cubic C(111) on a rhombohedral KNdTe2(10-14) substrate
functional: ML-r²SCAN+rVV10 with HSE06 band edges
remark: 4f levels left out
valence offset (film less substrate): -0.63 eV

Pnma LaLuO3(100) on P-3m1 CaZn2P2(0001), fit 2
functional: ML-r²SCAN+rVV10 with HSE06 band edges
valence offset (film less substrate): -2.89 eV

rhombohedral RbPrSe2(10-14) on an orthorhombic BaBr2(101) substrate
functional: ML-r²SCAN+rVV10 with HSE06 band edges
remark: 4f levels left out
valence offset (film less substrate): 1.79 eV

Fm-3m KCl(100) on F-43m InP(100), fit 2
functional: ML-r²SCAN+rVV10 with HSE06 band edges
valence offset (film less substrate): -3.26 eV

SiO2(001) [I-42d] on a rhombohedral KLaO2(10-14) substrate
functional: ML-r²SCAN+rVV10 with HSE06 band edges
valence offset (film less substrate): -2.94 eV

double perovskite Ca3WO6(10-1) on a cubic ZnSe(110) substrate
functional: ML-r²SCAN+rVV10 with HSE06 band edges
valence offset (film less substrate): -2.31 eV

C-type Dy2O3(110) on a tetragonal MgF2(110) substrate
functional: ML-r²SCAN+rVV10 with HSE06 band edges
remark: 4f levels left out
valence offset (film less substrate): 3.61 eV

cubic K2SnCl6(100) on a CaFe2O4-type SrY2O4(100) substrate
functional: ML-r²SCAN+rVV10 with HSE06 band edges
valence offset (film less substrate): -1.83 eV